Machine-learning estimates for materials that may not exist (not simulated directly)

Calculations on HoMg(111) [Pm3̄m] grown on Ni₂In₃(0001) [P3̄m1], coincidence cell 2 with ML-r2SCAN+rVV10 (remark: this method failed a lab check) yield a separation work of 2.86 J/m^2.

With ML-DFT-HSE06, we obtain for orthorhombic Pb(IO₃)₂ (lead(II) iodate) (Pbcn, no. 60) a high-frequency dielectric constant ε_∞ of 4.46.

With ML-DFT-r2SCAN, we obtain for Ag₃Tc in contact with a-Al₂O₃ (remark: a learned potential made the glass; this method failed a lab check) an effective work function (EWF) of 4.13 eV.

Calculations on the Zr_La defect in monoclinic La₂Ti₂SiO₉ (C2/m, no. 12) with ML-DD-RSH-CAM (remark: further charges may be stable) yield an ε(+/0) − E_v of 4.57 eV.

Calculations on a single Sc ↔ Sr site swap in trigonal strontium scandium oxide (Sr₃Sc₄O₉) (P3̄, no. 147) (charge: 0) with ML-DFT-r2SCAN yield an E_f (close antisite pair) of 2.07 eV.

With ML-r2SCAN+rVV10 with HSE06 band edges, we obtain for the monolayer ZrSe₂/CoSi₂(111) interface (remark: this method failed a lab check) an E_c − E_F at the interface of 0.30 eV.

With ML-DFT-r2SCAN, we obtain for tetragonal samarium manganese germanide (SmMn₂Ge₂) (P4/nmm, no. 129) a B_0 of 82 GPa.

Calculations on a BaSi contact to CdS(0001) with ML-r2SCAN with HSE06 band edges (remark: this method failed a lab check) yield an E_c − E_F at the interface of -0.44 eV.

Calculations on BaO(100) [Fm3̄m] grown on NdScO₃(001) [Pnma] with ML-r2SCAN+rVV10 (remark: this method failed a lab check) yield a separation work of 0.89 J/m^2.

Calculations on the (101̄0) face of hexagonal ZrAgIn intermetallic (P6̄2m, no. 189) with ML-DFT-r2SCAN yield a specific surface energy of 1.38 J/m^2.

Calculations on the (1 0 0) face of cubic VCoIrZn intermetallic (F4̄3m, no. 216) with ML-RPBE yield a workfunction of 4.16 eV.

With ML-DFT-r2SCAN, we obtain for monoclinic cesium nickel oxide (Cs₂NiO₃) (C2/c, no. 15) a hole effective mass m_p* of 9.8 m_e.